However they are worded, all statements below give machine-learned estimates of the named method's results, not calculations or measurements. Some random noise has been added.

Method: ML-HSE06; property: stepwise interstitial binding energy; structure: diamond cubic Si containing one sodium atom in an interstitial position attached to a vacant site bordered by two In in substitutional positions (remark: all defects neutral); value: 1.57 eV.
Turning to interstitial Ta next to interstitial Ti in diamond-cubic Ge (Fd-3m), the ML-HSE06 association energy for neutral pair from neutral constituents (isolated defects minus complex) amounts to 1.2 eV.
ML-HSE06 puts the incremental binding energy (separate cluster and interstitial minus the combined complex, all neutral) for the Co_i defect added to the vacancy-dopant cluster N2V in diamond cubic Si (Fd-3m) at about 2.2 eV.
Based on ML-HSE06, the binding energy (> 0 is attractive) for neutral defects for the In$_{Ge}$–Nb$_{i}$ pair in zincblende Si$_{0.5}$Ge$_{0.5}$ (F$\bar{4}$3m, ordered mixed crystal) is estimated at about 1.7 eV.
Note that the ML-HSE06 sequential binding energy (energy with which the preformed neutral cluster holds one further neutral interstitial) for the dopant-decorated vacancy Ga2V in Si after capturing one fluorine atom in an interstitial position is about 2.8 eV.
ML-HSE06 | the complex formed when one aluminum atom in an interstitial position joins the dopant-decorated vacancy Bi3V in diamond cubic silicon | incremental binding energy (separate cluster and interstitial minus the combined complex, all neutral) | 2.57 eV
We report the ML-HSE06 binding energy of the complex (neutral pair from neutral constituents, positive if bound) for substitutional Co next to a Cl interstitial defect in Ge (germanium) as 0.86 eV.
Density functional theory with ML-HSE06 puts the E_bind for neutral defects (energy cost of separating the pair) for Al on Ge's site next to Te on Ge's site in diamond-cubic Ge (Fd-3m) at 1.7 eV.
Property: incremental interstitial binding energy; system: one chlorine atom in an interstitial position attached to the dopant-decorated vacancy Mg3V in α-germanium (remark: all defects neutral); ML-HSE06 value: 4.42 eV.
Estimated association energy (neutral defects, positive = bound) for substitutional Zn complexed with substitutional B in α-Ge (ML-HSE06): about 0.3 eV.
Checked the ML-HSE06 neutral-interstitial binding energy for a dopant-vacancy complex of composition S3V in Si (elemental silicon) after capturing interstitial nitrogen and got 1.40 eV.
System: V_Ge-Y_Ge in Ge (germanium); functional: ML-HSE06; binding energy (positive if they attract) (between neutral defects): about 2.8 eV.
When the oxygen-cobalt pair (O_Ge–Co_i) in α-Ge is treated with ML-HSE06, the complex binding energy for neutral defects (energy released on pairing) is 2.3 eV.
Going by ML-HSE06, the complex binding energy (neutral pair from neutral constituents, positive = bound) for a complex of substitutional beryllium and titanium at an interstitial site in diamond cubic Si should be 2.3 eV.
ML-HSE06 puts the binding energy (positive if they attract) (between neutral defects) for a pair made of a substitutional chromium impurity at the germanium site and the copper interstitial in zinc blende Si0.5Ge0.5 (F-43m, no. 216, an ordered alloy) at about 2.2 eV.
With ML-HSE06, the binding energy (neutral defects, positive means attraction) for H on Ge's site next to interstitial O in zinc-blende SiGe (F-43m, an ordered alloy) is 2.4 eV.
The ML-HSE06 result for the interstitial trapping energy of α-germanium containing an interstitial nickel atom attached to a vacancy decorated with three Bi on adjacent substitutional sites (remark: all defects neutral) is 1.50 eV.
For a system consisting of the Ni–Pt complex (Niᵢ–Pt_Ge) in Ge, the ML-HSE06 pair binding energy (energy released on pairing) for neutral pair from neutral constituents is 1.4 eV.
